amorphous 66B2O3–23La2O3–11Al2O3 (mol%) by ML-r²SCAN+rVV10 (remark: a learned potential made the glass) -> mass density (ρ) 3.6 g/cc
amorphous As43Sb11Se37Te9 by ML-r²SCAN+rVV10 (remark: a learned potential made the glass) -> mass density (ρ) 4.9 g/cc
amorphous Ge24Sb12Te64 by ML-r²SCAN+rVV10 (remark: a learned potential made the glass) -> mass density (ρ) 5.6 g/cc
Fe47Co35Si18 glass by ML-r2SCAN (remark: a learned potential made the glass) -> mass density (ρ) 7.5 g/cc